{"formula": "rhombohedral Na₃AgS₂", "sg": "R3̄c, No. 167", "xc": "ML-r2SCAN+rVV10 shifted to the HSE06 gap", "n(E ⊥ c) at 589 nm": 1.96}
{"formula": "tetragonal CeThN₂Se", "sg": "I4mm, No. 107", "xc": "ML-r2SCAN shifted to the HSE06 gap with spin–orbit coupling", "n(E ⊥ c) at 589 nm": 3.71}